Approximate values: calculated results with some random noise added.

For P-site Te paired with Ga-site Zn in zinc-blende GaP (F-43m, #216), we find the approximate DFT-HSE06 pairing energy (neutral pair from neutral constituents, positive means attraction) to be 2.7 eV.
The table lists the approximate DFT-HSE06 pairing energy (neutral pair from neutral constituents, positive means attraction) for Ga on As's site next to interstitial Li in zinc-blende GaAs (F-43m) as about 1.49 eV.
The approximate DFT-HSE06 number for the pairing energy (neutral pair from neutral constituents, positive means attraction) of Si-site As paired with a H interstitial in zinc-blende Si0.5Ge0.5 (an ordered alloy) (remark: As_Si–H_i(0) can rearrange into a lower defect; As_Si–H_i can rearrange into a lower defect) is about 1.78 eV.
Using approximate DFT-HSE06, we find that the pairing energy (neutral pair from neutral constituents, positive means attraction) for Si-site C paired with Si-site Ti in beta-Si3N4 is about 0.6 eV.
With the approximate DFT-HSE06 functional, the pairing energy (neutral pair from neutral constituents, positive means attraction) for B-site Mg paired with a vacant N site in zinc-blende BN (remark: v_N can rearrange into a lower defect) works out to about 7.5 eV.
This section concerns N-site F paired with N-site P in wurtzite GaN, whose pairing energy (neutral pair from neutral constituents, positive means attraction) in approximate DFT-HSE06 is about 0.80 eV.
For the pairing energy (neutral pair from neutral constituents, positive means attraction) of Y-site Si paired with an O interstitial in cubic Y2O3 (Ia-3, #206) (remark: the host may rearrange around Si_Y–O_i(0)), approximate DFT-HSE06 yields 3.10 eV.
Method: approximate DFT-HSE06; property: pairing energy (neutral pair from neutral constituents, positive means attraction); structure: Ga-site B paired with Ga-site In in hexagonal GaN; value: 0.1 eV.
Density functional theory with approximate DFT-HSE06 puts the pairing energy (neutral pair from neutral constituents, positive means attraction) for Al-site Ti paired with Al-site Zn in w-AlN at 3.33 eV.
Approximate DFT-HSE06 puts the pairing energy (neutral pair from neutral constituents, positive means attraction) for Al on Si's site next to N on C's site in 3C-SiC (F-43m) (remark: Al_Si(0) may not be converged) at 3.46 eV.
The pairing energy (neutral pair from neutral constituents, positive means attraction) obtained with approximate DFT-HSE06 for Mg on In's site next to Ti on In's site in bixbyite In2O3 (Ia-3) is 2.4 eV.
With the approximate DFT-HSE06 functional, the pairing energy (neutral pair from neutral constituents, positive means attraction) for Ga-site Ti paired with a H interstitial in monoclinic Ga2O3 works out to -0.4 eV.
Property: pairing energy (neutral pair from neutral constituents, positive means attraction); system: N on C's site next to O on C's site in 3C-SiC (F-43m); approximate DFT-HSE06 value: -0.24 eV.
Evaluating the pairing energy (neutral pair from neutral constituents, positive means attraction) for Al-site Ga paired with Al-site Zr in sapphire (Al2O3) with approximate DFT-HSE06 gives about 0.69 eV.
If you need the pairing energy (neutral pair from neutral constituents, positive means attraction) for Zr-site Nb paired with Zr-site Si in monoclinic ZrO2, approximate DFT-HSE06 gives about -0.3 eV.
According to approximate DFT-HSE06, the pairing energy (neutral pair from neutral constituents, positive means attraction) for Ga-site In paired with a vacant N site in wurtzite GaN (P6_3mc, #186) equals 0.57 eV.
